Estimated by a model fitted to DFT

{"formula": "cubic Ir (110) covered by cubic Li (100)", "xc": "surrogate r2SCAN+rVV10", "W_sep [J/m²]": 3.74}
{"formula": "rhombohedral BiAlO₃ (11-20) covered by rhombohedral Ti₅Al₂C₃ (0001)", "xc": "surrogate r2SCAN+rVV10", "remark": "this method failed a lab check: work of separation", "W_sep [J/m²]": 4.35}
{"formula": "orthorhombic TiSi (210) covered by orthorhombic TiGe₂ (111)", "xc": "surrogate r2SCAN+rVV10", "W_sep [J/m²]": 2.49}
{"formula": "cubic Tm₂O₃ (110) covered by hexagonal TaB₂ (10-11)", "xc": "surrogate r2SCAN+rVV10", "remark": "this method failed a lab check: work of separation", "W_sep [J/m²]": 1.59}
{"formula": "tetragonal Sr₂TiO₄ (001) covered by hexagonal PtSn (10-11)", "xc": "surrogate r2SCAN+rVV10", "remark": "this method failed a lab check: work of separation", "W_sep [J/m²]": 1.15}
{"formula": "cubic Si (110) covered by tetragonal PdHg (110)", "xc": "surrogate r2SCAN+rVV10", "remark": "this method failed a lab check: work of separation", "W_sep [J/m²]": 2.18}
{"formula": "cubic ZrRu (100) covered by tetragonal Hf₂Ge (101)", "xc": "surrogate r2SCAN+rVV10", "W_sep [J/m²]": 4.75}
{"formula": "tetragonal BaAl₂Te₄ (100) covered by tetragonal TiSb₂ (101)", "xc": "surrogate r2SCAN+rVV10", "remark": "this method failed a lab check: work of separation", "W_sep [J/m²]": 0.56}
{"formula": "cubic BeS (110) covered by TiSi₂ (010) [Fddd]", "xc": "surrogate r2SCAN+rVV10", "remark": "this method failed a lab check: work of separation", "W_sep [J/m²]": 0.76}
{"formula": "cubic NdPdBi (110) covered by orthorhombic PbZrO₃ (100)", "xc": "surrogate r2SCAN+rVV10", "W_sep [J/m²]": 1.22}
{"formula": "hexagonal C (0001) covered by orthorhombic W₂C (010)", "xc": "surrogate r2SCAN+rVV10", "W_sep [J/m²]": 1.07}
{"formula": "P42/mnm MoO2(100) on Fdd2 PtF4(010)", "xc": "surrogate r2SCAN+rVV10", "remark": "this method failed a lab check: work of separation", "W_sep [J/m²]": 0.78}